a rhombohedral AgScO₂(0001)/tetragonal CuGaS₂(110) stack was studied in ML-r2SCAN+rVV10 with HSE06 band edges, where its valence band offset of AgScO₂ with respect to CuGaS₂ equals -0.22 eV.